About these data: all values are estimated by a machine-learned model of the named method and are neither calculated nor measured. Some random noise has been added.

Next is a substitutional Sb atom at the interface between PdTe and SiGe (100) (remark: an idealized interface), where ML-r²SCAN puts the segregation energy per atom (most stable interface position minus a position inside the semiconductor) at -1.13 eV.
We consider the HfGe/Ge (110) interface with Ag at an interstitial site (remark: an idealized interface), for which the ML-r²SCAN segregation energy (energy change on moving the dopant from inside the semiconductor to its most stable interface site) is -1.40 eV.
This section concerns the F(C)–Na(i) pair in C (Fd-3m, No. 227), whose E_bind (positive = bound) for neutral pair from neutral constituents in ML-HSE is 6.29 eV.
Applied to the Co_i–Ni_i center in anatase (TiO2), ML-HSE gives the association energy (neutral pair from neutral constituents, positive if bound) as 0.4 eV.
Checked the ML-HSE Eb (neutral pair from neutral constituents, energy cost of separating the pair) for a complex of copper replacing cadmium and sulfur replacing tellurium in cubic CdTe and got -0.2 eV.
Within the ML-HSE approximation, the interstitial binding energy (relative to the existing neutral cluster and a distant neutral interstitial, positive if bound) for Au at an interstitial site trapped by a vacant site bordered by one Ga in substitutional positions in diamond cubic Si (Fd-3m, cubic) takes the value 5.7 eV.
Applied to the Ta<sub>Si</sub>–Re<sub>Ge</sub> complex in zinc blende Si<sub>0.5</sub>Ge<sub>0.5</sub> (F-43m, an ordered alloy), ML-HSE gives the binding energy (positive if they attract) (between neutral defects) as 2.3 eV.
Turning to the ZrMo$_2$/SiGe (110) heterointerface hosting a single B interstitial (remark: an idealized interface), the ML-r²SCAN interfacial segregation energy (energy at the preferred interface site, taking the semiconductor interior as zero) amounts to -3.5 eV.
Question: For a C–Mn defect pair (C_{Si}–Mn_{i}) in Si, what is the association energy for neutral pair from neutral constituents (energy released on pairing) in ML-HSE? Answer: about 1.3 eV.
For reference, the ML-r²SCAN separation energy per unit area (after relaxation, impurity kept on the side that minimizes the energy) for the Sn (100)/C-terminated tungsten carbide-type WC (0001) stack with P at 5.7 atoms per nm² between the layers (remark: not checked against measurements) is 0.82 J m⁻².
Density functional theory with ML-r2SCAN+rVV10 puts the work of adhesion (energy per area to part the interface into relaxed surfaces, leaving the impurity where the energy is lower) for Cu (111) on Ti-terminated Mn5Si3-type Ti$_5$Si$_3$ (10$\bar{1}$1) with 3.3 Zr atoms per square nanometre trapped beneath the film (remark: this method has passed no lab check, and failed one on pairs that react) at 3.40 J m⁻².
The ML-r²SCAN prediction for the work of separation of the Cu (111)/anti-CdI2-type Nb$_2$C (01$\bar{1}$1) interface with an amount of S equivalent to 0.50 ML (remark: not checked against measurements) is about 1.4 J m⁻².
At the ML-HSE level, the binding energy Eb (neutral pair from neutral constituents, positive if bound) for H(O)-Ni(La) in A-lanthanum(III) oxide is 0.7 eV.
The ML-HSE prediction for the pairing energy (positive = bound) for neutral pair from neutral constituents of C in an interstitial position paired with substitutional Co in diamond cubic Si (Fd-3m, #227) is about 2.4 eV.
For a vacancy with one Si and two Bi on neighbouring lattice sites in diamond-cubic Ge, the ML-HSE overall cluster binding energy (all species neutral, positive when more stable than the fully separated parts) is 3.4 eV.
